Machine-learning estimates for known or invented materials:

Q: What does ML-DFT-r2SCAN give for trigonal LaHf [P3̄m1]?
A: The Drude plasma energy ħΩ_p is 3.8 eV.

Q: What does ML-DFT-r2SCAN give for tetragonal Al₃Rh₂Fe [P4/mmm]?
A: The Drude plasma energy ħΩ_p is 3.4 eV.

Q: What does ML-r²SCAN, from the Fermi surface give for orthorhombic Ir₂Cd₂V₃Sr [Cmcm]?
A: The average plasma frequency is 2.3 eV.

Q: What does ML-DFT-r2SCAN give for tetragonal Pd₂Zr₂MgLi [P4mm]?
A: The Drude plasma energy ħΩ_p is 3.5 eV.

Task: estimate the ML-DFT-r2SCAN result for PdCuPtCo [F-43m].
Answer: Drude plasma energy ħΩ_p 6.0 eV

Q: What does ML-DFT-r2SCAN give for trigonal RuFe₂Pt [P3̄]?
A: The Drude plasma energy ħΩ_p is 3.3 eV.

Q: What does ML-DFT-r2SCAN give for orthorhombic Au₂Ca₃Si₂ [Immm]?
A: The Drude plasma energy ħΩ_p is 3.4 eV.

Q: What does ML-DFT-r2SCAN give for trigonal Rh₈RuIr₃Y₈La₂₄ [P3̄1m]?
A: The Drude plasma energy ħΩ_p is 2.0 eV.

Q: What does ML-DFT-r2SCAN give for HfPd7Ge2 [I4/mmm]?
A: The Drude plasma energy ħΩ_p is 3.9 eV.

Q: What does ML-DFT-r2SCAN give for trigonal Cd₂BaSi₂ [P3̄1m]?
A: The Drude plasma energy ħΩ_p is 2.8 eV.

Q: What does ML-DFT-r2SCAN give for tetragonal ZrScGe [P4/nmm]?
A: The Drude plasma energy ħΩ_p is 3.0 eV.

Task: estimate the ML-r²SCAN, from the Fermi surface result for tetragonal In₂Ni₉Ce [P4/mbm].
Answer: average plasma frequency 2.5 eV

Q: What does ML-r²SCAN+rVV10 give for Ba2RhCuN [P4/mmm]?
A: The Drude plasma energy ħΩ_p is 4.2 eV.

Q: What does ML-DFT-r2SCAN give for hexagonal GaIrNb [P6̄m2]?
A: The Drude plasma energy ħΩ_p is 5.9 eV.

Task: estimate the ML-DFT-r2SCAN result for monoclinic In₁₂ZnMgCaGe [Pm].
Answer: Drude plasma energy ħΩ_p 5.7 eV

Task: estimate the ML model of the bands' velocities (r²SCAN, with PBEsol's spin-orbit correction) result for TaZn [Pm-3m].
Answer: intraband plasma energy at the r2SCAN level 5.2 eV